Surrogate-model predictions

C2/m Pt3Si(110) on P6/mmm ScB2(10-11) was studied in ML-estimated r2SCAN+rVV10, where its work of separation equals 3.63 J/m².

cubic LaS(100) with a C15 YRh2(100) overlayer was studied in ML-estimated r2SCAN+rVV10, where its work of separation equals 1.99 J/m².

Within ML-estimated r2SCAN+rVV10, Be(0001) on GeO2(101) (rutile structure) (remark: this method failed a lab check: a work of adhesion's change between two substrates) is found to have a work of separation of 2.33 J/m².

Within ML-estimated r2SCAN+rVV10, Pm-3m SrMg(110) on F-43m NiMnSb(110) is found to have a work of separation of 1.98 J/m².

perovskite NdScO3(100) with a tetragonal ZnF2(100) overlayer was studied in ML-estimated r2SCAN+rVV10, where its work of separation equals 1.96 J/m².

Within ML-estimated r2SCAN+rVV10, cubic LaPt2(110) with a B2 TiTc(100) overlayer is found to have a work of separation of 3.65 J/m².

hexagonal GaN(0001)B with a body-centered tetragonal In(101) overlayer was studied in ML-estimated r2SCAN+rVV10 (remark: this method failed a lab check: work of separation), where its work of separation equals 2.4 J/m².

Within ML-estimated r2SCAN+rVV10, Fm-3m Al(110) on P2/c YTaO4(010) (remark: this method failed a lab check: work of separation) is found to have a work of separation of 0.86 J/m².

HfO2(001) [Pbca] with an orthorhombic ZnSiN2(010) overlayer was studied in ML-estimated r2SCAN+rVV10, where its work of separation equals 3.39 J/m².

Within ML-estimated r2SCAN+rVV10, orthorhombic SrHfO3(010) with a cubic CoCr2O4(100) overlayer is found to have a work of separation of 2.21 J/m².

CuZn(110)/andalusite-structured Al2SiO5(001) was studied in ML-estimated r2SCAN+rVV10 (remark: this method failed a lab check: a work of adhesion's change between two substrates), where its work of separation equals 0.76 J/m².

rhombohedral LiRhO2(10-14) with a cubic BaNbO3(100) overlayer was studied in ML-estimated r2SCAN+rVV10 (remark: this method failed a lab check: work of separation), where its work of separation equals 2.71 J/m².

Within ML-estimated r2SCAN+rVV10, rhombohedral CsGeI3(11-20) with a cubic BaSnO3(110) overlayer is found to have a work of separation of 0.42 J/m².

Within ML-estimated r2SCAN+rVV10, bcc Li(100) with a fcc Rh(100) overlayer is found to have a work of separation of 3.3 J/m².

L12 Ni3Si(100) with a bcc Li(111) overlayer was studied in ML-estimated r2SCAN+rVV10, where its work of separation equals 2.64 J/m².

triclinic Nb2Se9(001) with a cubic Ba2MgWO6(100) overlayer was studied in ML-estimated r2SCAN+rVV10, where its work of separation equals 0.56 J/m².

C15 MgCu2(110) with an orthorhombic Pt3Ge2(100) overlayer was studied in ML-estimated r2SCAN+rVV10, where its work of separation equals 3.49 J/m².

Pnma IrSi(011) on R-3m TlSbTe2(11-20) was studied in ML-estimated r2SCAN+rVV10 (remark: this method failed a lab check: work of separation), where its work of separation equals 1.07 J/m².

Within ML-estimated r2SCAN+rVV10, fcc Cu(110) with a L12 HfIr3(111) overlayer is found to have a work of separation of 3.94 J/m².

Within ML-estimated r2SCAN+rVV10, monoclinic B4C(010) with a hexagonal YB2(10-10) overlayer (remark: this method failed a lab check: work of separation) is found to have a work of separation of 4.82 J/m².

orthorhombic FeSe2(101) with a fcc Al(100) overlayer was studied in ML-estimated r2SCAN+rVV10 (remark: this method failed a lab check: work of separation), where its work of separation equals 1.14 J/m².

tetragonal AlGaAs2(112) [zincblende (110)] with a Heusler Co2FeSi(100) overlayer was studied in ML-estimated r2SCAN+rVV10 (remark: this method failed a lab check: work of separation), where its work of separation equals 2.18 J/m².

scheelite-type ZrGeO4(112) with an orthorhombic TlI(001) overlayer was studied in ML-estimated r2SCAN+rVV10, where its work of separation equals 0.63 J/m².

ZrSi2-type HfGe2(010) with a MAX-phase Ti2GaN(0001) overlayer was studied in ML-estimated r2SCAN+rVV10, where its work of separation equals 4.64 J/m².

rhombohedral B(11-20) with a cubic LaNi2(110) overlayer was studied in ML-estimated r2SCAN+rVV10 (remark: this method failed a lab check: work of separation), where its work of separation equals 4.22 J/m².

Within ML-estimated r2SCAN+rVV10, rhombohedral TlBiS2(10-14) with a rhombohedral Ni3Se2(01-12) overlayer (remark: this method failed a lab check: work of separation) is found to have a work of separation of 0.37 J/m².

hexagonal Ta3AlC2(0001) with a cubic La(111) overlayer was studied in ML-estimated r2SCAN+rVV10, where its work of separation equals 3.22 J/m².

Within ML-estimated r2SCAN+rVV10, Ba(110)/scheelite-structured SrMoO4(112) (remark: this method failed a lab check: a work of adhesion's change between two substrates) is found to have a work of separation of 0.98 J/m².

Within ML-estimated r2SCAN+rVV10, cubic PdCu3(110) with a cubic HoTl(111) overlayer is found to have a work of separation of 3.07 J/m².

chalcopyrite AgGaTe2(101) with a 1T'-MoTe2(001) overlayer was studied in ML-estimated r2SCAN+rVV10 (remark: this method failed a lab check: work of separation), where its work of separation equals 0.24 J/m².

Within ML-estimated r2SCAN+rVV10, RuAl(110)/wolframite-structured ZnWO4(010) (remark: this method failed a lab check: a work of adhesion's change between two substrates) is found to have a work of separation of 1.19 J/m².

Pm-3m BaMoO3(100) on Fd-3m MgAl2O4(100) was studied in ML-estimated r2SCAN+rVV10 (remark: this method failed a lab check: work of separation), where its work of separation equals 2.21 J/m².